Surrogate-model predictions for real and hypothetical materials (not calculations)

ML-r2SCAN meta-GGA predicts that Gd2MgHfO6 [Ibca] has an optical dielectric constant of 3.93. ML-r2SCAN meta-GGA gives NiCoMnO5(OH) [Pmn2_1] an optical dielectric constant of 9.9.